La₂GeBr₂ (space group P3̄m1)
functional: ML-r2SCAN and r2SCAN+rVV10
static dielectric constant: 25.7

Ba₂N₂Te (space group Pmm2)
functional: ML-r2SCAN+rVV10
remark: without LO-TO splitting
highest zone-center phonon frequency: 1581 cm-1

RbTl₂LaCl₆ (space group R3)
functional: ML-r2SCAN+rVV10
hole mass: 4.4 m_e

elemental chromium (Cr) (space group Im3̄m), dilute-limit Cu incorporation
functional: ML-DFT (r2SCAN)
heat of solution from its element: 0.90 eV